Formula & Space group & Case & Theory & Result \\
\hline
V₅Rh₆Ge(001) slab & Immm, no. 71 & - & an ML model of the study of adsorption in HSE06 (starting from r2SCAN's structures) & DFT-HSE06 adsorption energy of atomic hydrogen -0.8 eV \\
CaIr₄Mg₈ & I4/mmm, no. 139 & neutral V(Mg) defect, Mg-rich conditions & ML-r²SCAN & defect formation enthalpy ΔHf 1.9 eV \\